Neural-network predictions for materials that may not exist

We ran ML-r²SCAN on LiSbF6 (space group R-3) and found that its electronic permittivity by r2SCAN is 2.04.
We ran ML-r2SCAN+rVV10 on amorphous 51.7SnO2-23.1Ga2O3-16.8In2O3-8.4ZnO (mol%) (remark: a learned potential made the glass) and found that its formation energy is -1.83 eV/atom.